{"compound": "ZrO₂ with a RhMn overlayer", "method": "ML-r2SCAN", "remark": "a learned potential made the glass", "unrelaxed work of separation [J/m²]": 1.98}
{"compound": "Co3Tc on amorphous SiO2", "method": "ML-r2SCAN", "remark": "a learned potential made the glass", "unrelaxed work of separation [J/m²]": 1.04}
{"compound": "ZrO₂ with a crystalline Nb₃CrN₄ overlayer", "method": "ML-r2SCAN", "remark": "a learned potential made the glass", "unrelaxed work of separation [J/m²]": 2.25}
{"compound": "HfO₂ with a Tc₃Au overlayer", "method": "ML-r2SCAN", "remark": "a learned potential made the glass", "unrelaxed work of separation [J/m²]": 1.48}
{"compound": "Al3Mg on amorphous SiO2", "method": "ML-r2SCAN", "remark": "a learned potential made the glass", "unrelaxed work of separation [J/m²]": 1.15}
{"compound": "HfO₂ with a Ga₃Ru overlayer", "method": "ML-r2SCAN", "remark": "a learned potential made the glass", "unrelaxed work of separation [J/m²]": 0.92}
{"compound": "ZrO₂ with a crystalline Zr₃Hf overlayer", "method": "ML-r2SCAN", "remark": "a learned potential made the glass", "unrelaxed work of separation [J/m²]": 4.42}
{"compound": "HfO₂ with a largely disordered Hf₃Cu overlayer, with 2 interfacial O atoms per nm²", "method": "ML-r2SCAN", "remark": "a learned potential made the glass", "unrelaxed work of separation [J/m²]": 3.95}
{"compound": "ZrO₂ with a W₃Sc overlayer", "method": "ML-r2SCAN", "remark": "a learned potential made the glass", "unrelaxed work of separation [J/m²]": 4.00}
{"compound": "crystalline TaWN2 on amorphous HfO2 with 4.5 O/nm² between them", "method": "ML-r2SCAN", "remark": "a learned potential made the glass", "unrelaxed work of separation [J/m²]": 4.40}
{"compound": "RePb on amorphous HfO2", "method": "ML-r2SCAN", "remark": "a learned potential made the glass", "unrelaxed work of separation [J/m²]": 0.22}
{"compound": "SiO₂ with a Tc₃Mo overlayer", "method": "ML-r2SCAN", "remark": "a learned potential made the glass", "unrelaxed work of separation [J/m²]": 1.55}
{"compound": "HfO₂ with an AgAl overlayer", "method": "ML-r2SCAN", "remark": "a learned potential made the glass", "unrelaxed work of separation [J/m²]": 1.73}
{"compound": "SiO₂ with a Sr₃Ti overlayer", "method": "ML-r2SCAN", "remark": "a learned potential made the glass", "unrelaxed work of separation [J/m²]": 3.14}
{"compound": "Zn3Sb on amorphous HfO2 with 2 O/nm² between them", "method": "ML-r2SCAN", "remark": "a learned potential made the glass", "unrelaxed work of separation [J/m²]": 1.89}
{"compound": "SiO₂ with an AgSc overlayer", "method": "ML-r2SCAN", "remark": "a learned potential made the glass", "unrelaxed work of separation [J/m²]": 2.34}
{"compound": "HfO₂ with a crystalline AlN overlayer", "method": "ML-r2SCAN", "remark": "a learned potential made the glass", "unrelaxed work of separation [J/m²]": 2.93}
{"compound": "InZn on amorphous HfO2", "method": "ML-r2SCAN", "remark": "a learned potential made the glass", "unrelaxed work of separation [J/m²]": 0.60}
{"compound": "crystalline Mo3WN4 on amorphous HfO2 with 4.5 O/nm² between them", "method": "ML-r2SCAN", "remark": "a learned potential made the glass", "unrelaxed work of separation [J/m²]": 3.78}
{"compound": "Sr3Mo on amorphous Al2O3", "method": "ML-r2SCAN", "remark": "a learned potential made the glass", "unrelaxed work of separation [J/m²]": 2.56}
{"compound": "Al₂O₃ with a Ni₃Pt overlayer", "method": "ML-r2SCAN", "remark": "a learned potential made the glass", "unrelaxed work of separation [J/m²]": 1.54}
{"compound": "Y3Ca on amorphous HfSiO4", "method": "ML-r2SCAN", "remark": "a learned potential made the glass", "unrelaxed work of separation [J/m²]": 3.12}
{"compound": "HfO₂ with a crystalline Ag₃Pt overlayer", "method": "ML-r2SCAN", "remark": "a learned potential made the glass", "unrelaxed work of separation [J/m²]": 0.70}
{"compound": "ZrO₂ with a crystalline W₃Ta overlayer", "method": "ML-r2SCAN", "remark": "a learned potential made the glass", "unrelaxed work of separation [J/m²]": 3.49}